Estimates, from a fitted model

For each compound: ML-estimated electrical resistivity [μΩ cm]; ML-estimated thermal conductivity [W/(cm K)]
Cs0.02Tl0.98 | 22.1, 0.34
B2LuNPt2 | 96, 0.13
Cr3Si2 | 163, 0.058
Ce2Er2O | 84, 0.10
AsErS | 166, 0.043
Sr3LiSi | 154, 0.008
P63/mmc CuInNbSi | 39.2, 0.23
BLu3Y | 85, 0.09